Values estimated by a neural network for materials that may not exist (not calculations)

CeBiN (space group P4/nmm)
functional: ML-DFT (r2SCAN)
G-modulus: 26.9 GPa

WV₂O₈ (space group C2/m, No. 12)
functional: ML-DFT (r2SCAN)
bulk modulus K: 101 GPa

Al2Cd6Sn2BAs6P3 (space group P-1)
functional: ML-HSE06 with spin-orbit coupling where it matters, over all directions
CBM effective mass: 0.211 m0

Ti₈C₄ON₃ (space group P6̄m2, No. 187)
functional: ML-DFT (r2SCAN)
plasma frequency: 3.84 eV